Estimates for ideal, clean interfaces

LuMg(100) on a FeCo(110) substrate was studied in ML-estimated r2SCAN+rVV10, where its interfacial work of separation equals 3.43 J/m^2.

Within ML-estimated r2SCAN+rVV10, HfMo₂(111) on a Cr₂AlC(0001) substrate is found to have an interfacial work of separation of 5.52 J/m^2.

Co₂B(101) on a Hf₅Al₃N(10-11) substrate was studied in ML-estimated r2SCAN+rVV10, where its interfacial work of separation equals 4.12 J/m^2.

Within ML-estimated r2SCAN+rVV10, Ca(111) on top of CaMoO₄(112) (remark: this method failed a lab check: a work of adhesion's change between two substrates) is found to have an interfacial work of separation of 1.55 J/m^2.